Surrogate-model predictions

{"formula": "cubic NdB6(111) on top of cubic TmTl(111)", "xc": "surrogate r2SCAN+rVV10", "ideal work of separation [J/m²]": 1.8}
{"formula": "cubic NbC(100) on top of cubic BaMoO3(100)", "xc": "surrogate r2SCAN+rVV10", "ideal work of separation [J/m²]": 1.6}
{"formula": "cubic BaNbO3(100) on top of cubic ScNi2(111)", "xc": "surrogate r2SCAN+rVV10", "ideal work of separation [J/m²]": 2.6}
{"formula": "orthorhombic WTe2(001) on top of cubic TlBr(110)", "xc": "surrogate r2SCAN+rVV10", "remark": "this method failed a lab check: work of separation", "ideal work of separation [J/m²]": 0.3}
{"formula": "tetragonal NbP(001) on top of tetragonal Zr9S2(001)", "xc": "surrogate r2SCAN+rVV10", "ideal work of separation [J/m²]": 4.2}
{"formula": "cubic TbHg(100) on top of rhombohedral Bi4Se3(0001)", "xc": "surrogate r2SCAN+rVV10", "ideal work of separation [J/m²]": 3.2}
{"formula": "P63/mmc Mg(10-10) on Pnma CuSbS2(001)", "xc": "surrogate r2SCAN+rVV10", "remark": "this method failed a lab check: work of separation", "ideal work of separation [J/m²]": 1.1}
{"formula": "F-43m ThNiSn(110) on P42/m PdS(110)", "xc": "surrogate r2SCAN+rVV10", "ideal work of separation [J/m²]": 2.6}
{"formula": "Fm-3m CaF2(110) on Pnma YCrO3(001)", "xc": "surrogate r2SCAN+rVV10", "ideal work of separation [J/m²]": 1.4}
{"formula": "orthorhombic Cu2SnTe3(010) on top of cubic Dy2O3(110)", "xc": "surrogate r2SCAN+rVV10", "remark": "this method failed a lab check: work of separation", "ideal work of separation [J/m²]": 0.5}
{"formula": "tetragonal ThOS(001) on top of cubic Na2Se(111)", "xc": "surrogate r2SCAN+rVV10", "ideal work of separation [J/m²]": 0.3}
{"formula": "rhombohedral Y2C(0001) on top of cubic Al(111)", "xc": "surrogate r2SCAN+rVV10", "ideal work of separation [J/m²]": 2.4}